Machine-learning estimates, not calculations

Ga_i carrying total charge +1 in ZrO2 (tetragonal) was studied in surrogate r2SCAN, where its hopping barrier for long-range diffusion equals 1.58 eV.
Diffusing Re interstitials, q = +3 in cubic BN was studied in estimated r2SCAN, where its activation energy for migration equals 2.66 eV.
Within ML-estimated r2SCAN, Au_i in charge state -1 in zinc-blende BAs is found to have a migration barrier of 1.26 eV.
Within surrogate HSE06, the interstitial Si atom with charge +2 in θ-Al2O3 is found to have a hopping barrier for long-range diffusion of 0.98 eV.
Within ML-predicted r2SCAN, vacancy-assisted Mn on Ga sites (with V_Ga) [-2] in GaP in F-43m (zinc-blende) is found to have an activation energy for migration of 2.2 eV.
Within surrogate r2SCAN, Ti(i) with charge 0 in InP (zinc-blende) is found to have a migration barrier of 1.22 eV.
Zr on interstitial sites with charge 0 in α-quartz SiO2 was studied in estimated r2SCAN, where its migration barrier equals 0.56 eV.
As_Hf bound to a nearest-neighbour Hf vacancy in the -3 charge state in HfO2 in Pca21 (polar orthorhombic) was studied in surrogate r2SCAN, where its energy barrier for diffusion (excluding formation) equals 2.93 eV.
Within ML-predicted r2SCAN, the +1 state of Co in interstitial configuration in SiC in F-43m (3C) is found to have a migration energy of 2.76 eV.
Diffusing Sr interstitials [+2] in GaSb in F-43m (zinc-blende) was studied in surrogate r2SCAN, where its migration energy equals 1.42 eV.
Cl interstitial in charge state +1 in Y2O3 in Ia-3 (bixbyite) was studied in estimated r2SCAN, where its energy barrier for diffusion (excluding formation) equals 1.68 eV.
The 0 state of the interstitial Zn atom in anatase TiO2 was studied in ML-predicted r2SCAN, where its migration enthalpy equals 0.82 eV.